Estimated by a model fitted to DFT

Calculations on a complex of iron in an interstitial position and vanadium in an interstitial position in baddeleyite-type HfO₂ with ML-estimated DFT-HSE06 (remark: shallow levels aren't counted) yield a transition level ε(-3/-2) measured from the VBM of 5.64 eV.